Estimates for ideal, clean interfaces

| Formula | Theory | Remark | Work of separation [J/m²] |
|---|---|---|---|
| film of rhombohedral KDyS2(10-14) on orthorhombic LaYO3(100) | ML-predicted r²SCAN+rVV10 | - | 1 |
| film of α-Pa(101) on orthorhombic Ca2Si(011) | ML-predicted r²SCAN+rVV10 | this method failed a lab check: work of separation | 1.72 |
| film of monoclinic Pd5B2(100) on α-BiNbO4(010) | ML-predicted r²SCAN+rVV10 | this method failed a lab check: work of separation | 1.39 |
| film of cubic MgSe2(110) on half-Heusler TmNiSb(110) | ML-predicted r²SCAN+rVV10 | - | 1.88 |
| film of rutile RuO2(100) on tetragonal MoSi2(110) | ML-predicted r²SCAN+rVV10 | - | 2.83 |
| Ta2Si(112)–La(001) interface | ML-predicted r²SCAN+rVV10 | this method has passed no lab check, and failed one on pairs that react | 2.77 |
| P21/m Pt6Si5(001) on R-3m RbDyO2(0001) | ML-predicted r²SCAN+rVV10 | this method failed a lab check: work of separation | 0.7 |
| P63/mcm Nb5N6(10-10) on P6/mmm BaAg5(11-21) | ML-predicted r²SCAN+rVV10 | - | 2.1 |
| film of C-type Pr2O3(100) on tetragonal Ba4As2O(001) | ML-predicted r²SCAN+rVV10 | - | 1.18 |
| film of cubic Mo3Ga(100) on rhombohedral NaLuS2(10-14) | ML-predicted r²SCAN+rVV10 | this method failed a lab check: work of separation | 1.32 |
| film of cubic LaPt2(110) on orthorhombic SrRuO3(100) | ML-predicted r²SCAN+rVV10 | - | 3.72 |
| Fm-3m Al(110) on Pm-3m YAg(100) | ML-predicted r²SCAN+rVV10 | - | 2.49 |